A fitted model's guesses for real and hypothetical materials (not first-principles results):

ML antimonene in contact with PtTe was studied in ML-r2SCAN+rVV10 with HSE06 band edges (remark: this method failed a lab check), where its ΦBn equals 1.1 eV. orthorhombic BBeRh (Pnma) was studied in ML-r2SCAN, where its formation enthalpy equals -0.3 eV atom⁻¹. monoclinic HfLaMgO6Rb3 (001) (C2) was studied in ML-r2SCAN, where its ionization potential (IP) equals 1.8 eV. Within ML-HSE06+SOC, GaAs0.625Sb0.375/Al0.5Ga0.5As0.5P0.5 on AlP(001) (remark: this method failed a lab check) is found to have a valence band offset ΔEv (positive if lower in the second layer) of 1.2 eV. glassy Al43.7O37.7N18.6 was studied in ML-r2SCAN+rVV10 (remark: a learned potential made the glass), where its ρ equals 3.1 g/cc. Within ML-r2SCAN, glassy (Si0.79Te0.21)O2 (remark: a learned potential made the glass) is found to have a static dielectric constant ε0 of 5.6. Within an ML model of a dielectric-dependent hybrid+SOC, Sr0.5Ca0.5Zr0.75Ti0.25O3/La0.5Y0.5ScO3 on Sr0.5Ca0.5Zr0.75Ti0.25O3(001) (remark: this method failed a lab check) is found to have a conduction band offset ΔEc (positive if lower in the first layer) of 1.8 eV. Within ML-r2SCAN with HSE06 band edges, Be on β-Ga2O3(-201) (remark: this method failed a lab check) is found to have a ΦBn of -0.5 eV.